Properties predicted by machine learning for real and hypothetical materials (not simulated directly)

Pm-3m TiIr3(110)/P-4m2 InGaAs2(100) [zincblende (110)] by ML-r²SCAN+rVV10 (remark: this method failed a lab check) → work of separation 3.2 J/m²
Pm-3n Nb3Te(100) on R3m MoS2(0001) by ML-r²SCAN+rVV10 (remark: this method failed a lab check) → work of separation 1.5 J/m²
Cmcm NiB(010)/Fm-3m Rb2Se(111) by ML-r²SCAN+rVV10 (remark: this method failed a lab check) → work of separation 0.4 J/m²
P4/nmm BaHfN2(001)/F-43m InAs(111)A by ML-r²SCAN+rVV10 (remark: this method failed a lab check) → work of separation 1.0 J/m²
P-3m1 Ta2C(01-11)/P-4m2 Si3Ge(210) [diamond structure (310)] by ML-r²SCAN+rVV10 (remark: this method failed a lab check) → work of separation 2.8 J/m²
Cmcm ZrSi2(001) on Pnnm RuSb2(101) by ML-r²SCAN+rVV10 (remark: this method failed a lab check) → work of separation 2.3 J/m²
R-3c Ga2O3(0001)/P-4m2 CdZnTe2(100) [zincblende (110)] by ML-r²SCAN+rVV10 (remark: this method failed a lab check) → work of separation 0.5 J/m²
Fm-3m TiC(100) on Fm-3m BaO(100) by ML-r²SCAN+rVV10 (remark: this method failed a lab check) → work of separation 0.9 J/m²
Fd-3m MgAl2O4(110) on I4/mcm Pt3Ge(101) by ML-r²SCAN+rVV10 (remark: this method failed a lab check) → work of separation 1.6 J/m²
Cmcm Zr3AlN(001)/F-43m YNiSb(100) by ML-r²SCAN+rVV10 (remark: this method failed a lab check) → work of separation 2.5 J/m²
R-3m Ti5Al2C3(0001)/P2_1/m ZrS3(001) by ML-r²SCAN+rVV10 (remark: this method failed a lab check) → work of separation 4.0 J/m²
P4bm Ba2TiSi2O8(100)/R3m MoS2(0001) by ML-r²SCAN+rVV10 (remark: this method failed a lab check) → work of separation 0.3 J/m²
Im-3m Li(110)/Fm-3m SnF3(110) by ML-r²SCAN+rVV10 (remark: this method failed a lab check) → work of separation 2.9 J/m²
P63/mmc ZrNi3(0001) on P63/mmc WSe2(0001) by ML-r²SCAN+rVV10 (remark: this method failed a lab check) → work of separation 1.1 J/m²
Fm-3m TaC(100)/C2/c CaGa4O7(110), fit 2 by ML-r²SCAN+rVV10 (remark: this method failed a lab check) → work of separation 1.7 J/m²
Fm-3m CaF2(111)/Immm Sr2PdO3(001), fit 2 by ML-r²SCAN+rVV10 (remark: this method failed a lab check) → work of separation 0.5 J/m²